Rough figures, taken from calculations and perturbed at random.

For interstitial Cu at the GaP/Si(001) interface (1.69×10¹⁴/cm²), the segregation energy (from the interior of Si) at the approximate hybrid DFT (HSE06) level of theory is -0.01 eV.
[approximate r2SCAN (VASP, relaxed)] The shift of the electron barrier for the antimony dopant replacing silicon at site 2 of plane 1, next to 2 Ti, 2 Ge and 2 Si atoms, at the interface between Si0.5Ge0.5 and amorphous Ti0.33(Si,Ge)0.67 (sample 4) is -0.2 eV.
For reference, the approximate DFT (r2SCAN) energy relative to the main interface site (in place of Si, in the sixth atomic layer of Si0.75Ge0.25) for Te in place of Ge or Si at the interface of Si on Si0.75Ge0.25(001) (1.66×10¹⁴ per cm²) (remark: the alloy is an ordered stand-in) is about 0.04 eV.
Question: For Ge on (001)-oriented Si0.25Ge0.75 with Tl occupying Ge or Si lattice sites at the interface (1.59×10¹⁴/cm²) (remark: the alloy is an ordered stand-in), what is the segregation energy (from the interior of Ge) in approximate DFT (r2SCAN)? Answer: 0.09 eV.
Checked the approximate r2SCAN (VASP, on a learned potential's structure, cutoff ev: 450, mesh ang: 32, semicore: True) segregation energy per defect for a Σ11(332) grain boundary in molybdenum with host atoms replaced by oxygen at the most spacious site and by sulfur at the most crowded site and got -1.9 eV.
For the hole barrier from the first layer into the second for the GaAsSb (Sb fraction 0.875)/AlGaSb (Al fraction 0.375) heterojunction, pseudomorphic on InAs(001), the approximate HSE06 with spin–orbit coupling value is about 0.08 eV.
If approximate hybrid DFT (HSE06) is used for As on Si's site next to interstitial Ni in diamond cubic Si (Fd-3m) (remark: As_Si–Ni_i(0) is lower with its parts further apart), the resulting binding energy (positive if they attract) (between neutral defects) is -0.64 eV.
The table lists the approximate r2SCAN+rVV10 with HSE06 band edges hole barrier from the lower sheet into the upper for the 2D heterostructure MoSTe/HfSeS (remark: unreliable, as it has next to no gap; this method failed a lab check: barrier for holes) as about -1.3 eV.
